Estimated by a model fitted to DFT

{"formula": "SiC", "sg": "F-43m", "case": "S migration by the vacancy mechanism, 3C, on C's site, paired with a vacancy of C, charge 0", "xc": "ML-r2SCAN", "migration barrier [eV]": 4.22}
{"formula": "Al2O3", "sg": "R-3c", "case": "Mn migration by the interstitial mechanism, corundum, charge +2", "xc": "surrogate r2SCAN", "migration barrier [eV]": 3.5}
{"formula": "HfSiO4", "sg": "I41/amd", "case": "N migration by the vacancy mechanism, zircon-type, on O's site, paired with a vacancy of O, charge +3", "xc": "ML-estimated r2SCAN", "migration barrier [eV]": 2.04}
{"formula": "ZrO2", "sg": "P42/nmc", "case": "Ni migration by the interstitial mechanism, tetragonal, charge 0", "xc": "estimated r2SCAN", "migration barrier [eV]": 1.38}
{"formula": "TiO2", "sg": "P42/mnm", "case": "Ni migration by the interstitial mechanism, rutile, charge 0", "xc": "estimated r2SCAN", "migration barrier [eV]": 0.44}